Surrogate-model predictions for known or invented materials (not simulated directly)

crystal, symmetry, functional, cohesive energy [eV/atom]
Pd13In2, P-1, ML-r²SCAN, 4.12
TiPdP, P-62m, ML-r²SCAN, 5.04
TlAmW2O8, C2/c, ML-r²SCAN, 6.06
Li3Ti5Fe3Au12, Cmm2, ML-r²SCAN, 4.02
PuSc10Te3, Fdd2, ML-r2SCAN+rVV10, 4.41
Ti3Ni2Co2, C2/m, ML-r²SCAN, 4.99
Na2Lu2La4Se7, I4/mmm, ML-r²SCAN, 4.91
Sr23RuNb4O32, Pm, ML-r²SCAN, 5.65